Wherever a method is named below, the value is a machine-learned estimate of what it would give, not a calculation or measurement. Some random noise has been added.

If ML-estimated r²SCAN is used for one Zr atom in an interstitial position located at the Si (001)/TaPt2 (relaxed from COD 1523693) boundary (remark: an idealized interface), the resulting bulk-to-interface segregation energy is -2.5 eV.
Next is the TiSi (FeB type)/Ge (110) interface with a substitutional Mg atom (remark: an idealized interface), where ML-estimated r²SCAN puts the segregation energy (negative when the best interface site is more stable than a site inside the semiconductor) at -1.38 eV.
For Sb on a host lattice site at the plane of contact between Ca and Si (110) (remark: an idealized interface), the segregation energy (final minus initial energy as the dopant leaves the semiconductor interior for the best interface site) at the ML-estimated r²SCAN level of theory is about -2.1 eV.
For Zn at a site normally held by Si at the interface of Si (111) with an overlayer of Ca (fcc) (remark: an idealized interface), the ML-estimated r²SCAN bulk-to-interface segregation energy is -0.9 eV.
For an interstitial O atom sitting between the a-HfSiO4 film and the Si (001) surface (remark: an idealized interface; a learned potential made the glass), ML-estimated r²SCAN gives the segregation energy (negative when the best interface site is more stable than a site inside the semiconductor) as -1.1 eV.
What does ML-estimated r²SCAN give for the segregation energy of C on the Si sublattice at the interface of Si (001) with an overlayer of HfGe (remark: an idealized interface)? about -0.96 eV.
What does ML-estimated r²SCAN give for the bulk-to-interface transfer energy (dopant energy at the best interface site minus that in the semiconductor) of Mo at an interstitial site at the junction of Ti and Ge (001) (remark: an idealized interface)? -3.3 eV.
Evaluating the dopant segregation energy for a substitutional Sb atom where CoSi2 meets SiGe (001) (remark: an idealized interface) with ML-estimated r²SCAN gives about -1.12 eV.
Note that the ML-estimated r²SCAN solute segregation energy (energy with the dopant at its preferred interface site less that with it in the semiconductor) for an interface between Gd5Si3 and Ge (111) containing one Fe atom in an interstitial position (remark: an idealized interface) is -3.0 eV.
The ML-estimated r²SCAN number for the dopant segregation energy (best interface site relative to the semiconductor interior, negative if the interface is preferred) of a single Ru interstitial at the PdGa (relaxed from COD 8103055)/Si (001) interface (remark: an idealized interface) is about -0.9 eV.
[ML-estimated r²SCAN] The minimum segregation energy (interface minus semiconductor interior, at the most favourable site) for an interface between MoSi2 and Ge (001) containing one Na atom in an interstitial position (remark: an idealized interface) is about -1.7 eV.
Going by ML-estimated r²SCAN, the bulk-to-interface segregation energy for the W interstitial at the interface of Si (110) with an overlayer of La (remark: an idealized interface) should be -2.30 eV.
In this work, the minimum segregation energy (interface minus semiconductor interior, at the most favourable site) for the Ca/Si (001) interface with Cr at an interstitial site (remark: an idealized interface) at the ML-estimated r²SCAN level is about -1.5 eV.
For the segregation energy (minimum dopant energy over interface sites minus its energy within the semiconductor) of the Pb (fcc)/Si (001) interface with the B interstitial (remark: an idealized interface), ML-estimated r²SCAN yields about -1.76 eV.
According to ML-estimated r²SCAN, the interface segregation energy for one H atom in an interstitial position at the interface of Si (001) with an overlayer of Sc (remark: an idealized interface) equals -2.31 eV.
